C2/c Ba2ZnO3(001)/F-43m GaAs(100) heterojunction, coincidence cell 2
functional: ML-r2SCAN+rVV10 with HSE06 band edges
band offset CBM(Ba2ZnO3) − CBM(GaAs): 0.67 eV

Sc2Au2Ag3 (space group R-3m)
functional: ML-r2SCAN
RMS Fermi velocity: 4.81 ×10⁵ m/s

Cs3GeSe3 (space group C2/m, No. 12), 300 K
functional: ML-r2SCAN+rVV10
c-axis phonon thermal conductivity k_ph: 0.355 W/m·K

NiCu10Co3Fe4Ga16 (space group C2/m, No. 12)
functional: ML-r2SCAN
imaginary part of the interband dielectric function at 1.5 eV: 29.5